A fitted model's guesses for real and hypothetical materials:

When a TeO3 (11-20) [R-3c]/LiTa3O8 (110) [C2/c] stack is calculated with ML-r2SCAN+rVV10 with HSE06 band edges, the band offset VBM(TeO3) − VBM(LiTa3O8) is -0.68 eV.

When Al3Sc(111) on C-ended WC(0001) (tungsten carbide structure) is calculated with ML-r2SCAN+rVV10 (remark: this method failed a lab check), the work of separation W_sep is 5.41 J m-2.